Calculated results with some random noise added

When interstitial H in 4H-SiC is calculated with approximate HSE06, the (+1/-1) level measured from the valence band maximum is 1.28 eV.